Machine-learning estimates, not calculations

{"formula": "orthorhombic CaAg(111)/SnSe(111) (Cmcm) junction", "xc": "ML-estimated r²SCAN+rVV10", "remark": "this method failed a lab check: work of separation", "interfacial work of separation [J/m²]": 1.39}